## Ba2MnMoO6 (P21/c), (010) surface, from the bulk band edges
ML-HSE06 results
IP: 5.6 eV

## ordered Al2CSe0.5Te0.5 (I-4, #82), Al vacancy, at the allowed chemical potentials that minimize its formation energy
ML-r²SCAN with HSE06 band edges results
remark: further charges may be stable
formation energy (EF = Eg/2): 4.4 eV

## GdSnNbO6 (Pna21), (100) surface
ML-r2SCAN results
IP: 6.7 eV

## ordered BaAgSb0.5P0.5 (Immm, #71)
ML-r²SCAN+rVV10 results
remark: without LO-TO splitting
highest optical phonon frequency at Γ: 227 1/cm

## V6Mo3Ru4W3 (R-3m), (0001) surface
an ML model of the study of adsorption in HSE06 (starting from r²SCAN's structures) results
oxygen adsorption energy calculated with the HSE06 hybrid functional: -1.7 eV

## P63/mmc WS2(0001) on I4/mmm Dy2O2Te(103)
ML-r²SCAN+rVV10 results
remark: this method failed a lab check
interface separation energy: 0.5 J/m2

## Cd3ZnO4 (Pmn21), Na on Cd's site
ML-r²SCAN with HSE06 band edges results
remark: further charges may be stable
acceptor level (-1/0) above Ev: 0.2 eV

## 1L ZrS2 contacted by TiN (100)
ML-r²SCAN+rVV10 results
ideal work of separation (unrelaxed): 1.1 J/m2

## solid solution of sulfur in ruthenium at a temperature of 550 K
ML-r2SCAN results
free energy change per solute atom on segregation from the bulk to grain boundaries: -1.7 eV

## amorphous Al59La27As14 oxide
ML-r2SCAN results
remark: a learned potential made the glass
formation energy: -3.2 eV atom⁻¹

## HgMgTe (Hg fraction 0.625)/CdMgTe (Cd fraction 0.125) heterostructure on a (001) Zn0.125Cd0.875Te substrate
ML-HSE06 + SOC results
remark: this method failed a lab check
VBM of the first layer relative to the second layer: 0.7 eV

## non-crystalline Mg17.2Al16.7Hf7.9O58.2
ML-r²SCAN+rVV10 results
remark: a learned potential made the glass
volumetric mass density: 4.7 g/cm^3